# Learned estimates of DFT results for known or invented materials (not first-principles results)

Q: What does ML-r²SCAN give for CoNa₄K₆H₁₃ (space group Cmmm, orthorhombic)?
A: The E_CB2 − E_CB1 is 0.42 eV.

Task: estimate the ML-r²SCAN+rVV10 result for Cs5Ca3Zn4PS12 (space group P1).
Answer: E_CB2 − E_CB1 0.36 eV

Q: What does ML-r²SCAN+rVV10 give for C₁₂H₁₂Cl₄P₂Ag (space group P-1, triclinic)?
A: The E_CB2 − E_CB1 is 0.10 eV.

Q: What does ML-r²SCAN+rVV10 give for AgZn₂Rb₂Br₇ (space group R-3, rhombohedral)?
A: The E_CB2 − E_CB1 is 1.50 eV.

Q: What does ML-r²SCAN give for Cu₂GaSi₂Te₂Se₂S (space group Fmm2, orthorhombic)?
A: The E_CB2 − E_CB1 is 0.63 eV.

Q: What does ML-r²SCAN give for LiAg2AlF6 (space group Fm-3m)?
A: The E_CB2 − E_CB1 is 3.65 eV.

Q: What does ML-r²SCAN give for AgAlO₂ (silver aluminate) (space group Fd-3m, cubic)?
A: The E_CB2 − E_CB1 is 2.36 eV.

Q: What does ML-r²SCAN+rVV10 give for C17H14INO (space group P21)?
A: The E_CB2 − E_CB1 is 0.00 eV.

Task: estimate the ML-r²SCAN result for Al₅Ca₃N₇ (space group Pnna, orthorhombic).
Answer: E_CB2 − E_CB1 0.12 eV

Task: estimate the ML-r²SCAN+rVV10 result for ZnCsBr₃ (space group C2/m, monoclinic).
Answer: E_CB2 − E_CB1 0.89 eV

Task: estimate the ML-r²SCAN+rVV10 result for Si5Se4 (space group P21/c).
Answer: E_CB2 − E_CB1 0.06 eV

Q: What does ML-r²SCAN give for PrPSe (space group Pnma, orthorhombic)?
A: The E_CB2 − E_CB1 is 0.22 eV.

Q: What does ML-r²SCAN+rVV10 give for B₂₈H₃₂NiP₂Se₂ (space group P-1, triclinic)?
A: The E_CB2 − E_CB1 is 0.16 eV.

Q: What does ML-r²SCAN+U give for NiBe₄O₅ (space group Pmn2₁, orthorhombic)?
A: The E_CB2 − E_CB1 is 0.08 eV.

Task: estimate the ML-r²SCAN+rVV10 result for C9H10TcO9Tb (space group P-1).
Answer: E_CB2 − E_CB1 0.03 eV

Task: estimate the ML-r²SCAN+rVV10 result for C₂₂H₂₈Cl₆O₂Sn₂ (space group P-1, triclinic).
Answer: E_CB2 − E_CB1 0.37 eV

Task: estimate the ML-r²SCAN result for SrPdF4 (space group I4/mcm).
Answer: E_CB2 − E_CB1 0.13 eV

Task: estimate the ML-r²SCAN result for SrLaTcN4 (space group Immm).
Answer: E_CB2 − E_CB1 0.40 eV

Task: estimate the ML-r²SCAN+rVV10 result for WRbCsSe₄ (space group P2₁/m, monoclinic).
Answer: E_CB2 − E_CB1 0.07 eV

Task: estimate the ML-r²SCAN+rVV10 result for C₁₃H₁₀IN₃O₃ (space group P1, triclinic).
Answer: E_CB2 − E_CB1 0.14 eV

Task: estimate the ML-r²SCAN result for Sr5NpN5 (space group C2/m).
Answer: E_CB2 − E_CB1 0.58 eV

Q: What does ML-r²SCAN+rVV10 give for TaScF₈ (space group Cm, monoclinic)?
A: The E_CB2 − E_CB1 is 0.05 eV.

Task: estimate the ML-r²SCAN+rVV10 result for C₂H₆Cd (space group P2₁/c, monoclinic).
Answer: E_CB2 − E_CB1 0.28 eV

Task: estimate the ML-r²SCAN+rVV10 result for Ag₇Mg₄LiGe₄S₁₆ (space group C2, monoclinic).
Answer: E_CB2 − E_CB1 0.83 eV